Learned estimates of DFT results (not first-principles results):

When Sr2AuBiO6 (P2_1/c, monoclinic) (at 300 kelvin) is calculated with ML-r2SCAN, the phonon thermal diffusivity D_ph is 1.4 mm²/s. When AlPdMg2Sn (I4mm, tetragonal) is calculated with ML-r2SCAN, the resistivity–mean free path product (ρλ) is 14 ×10⁻¹⁶ Ω m². When MgInCrS4 (P-1, triclinic) is calculated with ML-r2SCAN, the Debye temperature from the mean lattice vibrational frequency is 432 K. We ran ML-r2SCAN shifted to the HSE06 gap on Pm2Ge2O7 (P-1, triclinic) and found that its birefringence value (Δn) at λ = 589 nm is 0.04. We ran ML-r2SCAN on Mg4Mo3TeO16 (P2, monoclinic) and found that its mean atomic volume is 11 Å³ per atom. When Ba2Ni(PO4)2 (P2_1/c, monoclinic) is calculated with ML-r2SCAN+U shifted to the HSE06 gap, the RI at 589 nm is 1.7. We ran ML-r2SCAN shifted to the HSE06 gap on InAg2CuF6 (P1, triclinic) and found that its estimated excess of the optical onset over the energy gap is 0.28 eV. We ran ML-r2SCAN on a neutral strontium vacancy (V_Sr) in SrYPtSn2 (C2/m, monoclinic) (Sr-rich chemical potentials) and found that its unrelaxed formation energy E_f is 3.3 eV.